A fitted model's guesses for materials that may not exist:

1. Sr4Ca2Mg3Cl6 in I-42m: ML-r²SCAN plasma frequency 2.2 eV
2. Th<sub>3</sub>Se<sub>2</sub>S in Immm: ML-r2SCAN, from the Fermi surface mean plasma frequency 5.1 eV